| Crystal | Space group | Theory | Result |
|---|---|---|---|
| YRuBr$_6$ | R-3 | ML-DFT (r2SCAN) | effective hole mass 6.4 m0 |
| Rb3PaFeCu9O11 | Cmc21 | ML-r²SCAN+U | effective hole mass 5.8 m0 |
| PbLu$_2$S$_4$ | Pnma | ML-r²SCAN+rVV10, averaged at 300 K | direction-averaged hole mass 1.29 m0 |
| Mn$_2$CrSbO$_6$ | P-1 | ML-r²SCAN+U | effective hole mass 6.4 m0 |
| Ca23MgHf4O32 | Cmmm | ML-DFT (r2SCAN) | effective hole mass 3.8 m0 |
| Li$_4$AlIn$_2$GaS$_8$ | I-4 | ML-DFT (r2SCAN) | effective hole mass 1.65 m0 |
| PaIrSi | F-43m | ML-DFT (r2SCAN) | effective hole mass 0.71 m0 |
| K8CoSb4IrAu2 | P-1 | ML-r²SCAN+rVV10 | effective hole mass 4.1 m0 |
| Na$_4$MgO$_4$ | P-1 | ML-DFT (r2SCAN) | effective hole mass 9.0 m0 |
| K3LiRuO4 | C2/c | ML-DFT (r2SCAN) | effective hole mass 30.6 m0 |
| NaPdPS$_4$ | I4/mcm | ML-DFT (r2SCAN) | effective hole mass 1.70 m0 |
| Cs$_3$Na$_3$Bi$_2$ | P3m1 | ML-r²SCAN+rVV10 | effective hole mass 2.22 m0 |